formula & method & remark & E$_v$(AlAs$_{0.0625}$Sb$_{0.9375}$) - E$_v$(In$_{0.6875}$Al$_{0.3125}$As$_{0.8125}$Sb$_{0.1875}$) [eV] \\
\hline
AlAs$_{0.0625}$Sb$_{0.9375}$/In$_{0.6875}$Al$_{0.3125}$As$_{0.8125}$Sb$_{0.1875}$ grown on GaSb(001) & ML-HSE06 with spin–orbit coupling & this method failed a lab check & 0.10 \\